# Estimates from a network trained on simulations for possibly hypothetical materials (not simulated directly)

hexagonal titanium palladium phosphide Ti6PdP2 (#189)
functional: ML-r2SCAN meta-GGA
second-order elastic constant C33: 214 GPa

Au3ZrNi8 (R3m)
functional: ML-r2SCAN meta-GGA
second-order elastic constant C33: 320 GPa

orthorhombic yttrium copper gold selenide Y6Cu4Au2Se3 (#35)
functional: ML-r2SCAN meta-GGA
second-order elastic constant C33: 124 GPa

orthorhombic platinum tin telluride PtSnTe (#29)
functional: ML-r2SCAN meta-GGA
second-order elastic constant C33: 207 GPa

tetragonal Ge2Pd5Sb (#140)
functional: ML-r2SCAN meta-GGA
second-order elastic constant C33: 166 GPa

Mn2Rh3O8 (C2/m)
functional: ML-r2SCAN meta-GGA
second-order elastic constant C33: 269 GPa

orthorhombic La2Mg4RhPd intermetallic (#38)
functional: ML-r2SCAN meta-GGA
second-order elastic constant C33: 93 GPa

HfTaSb (I4/mmm)
functional: ML-r2SCAN meta-GGA
second-order elastic constant C33: 276 GPa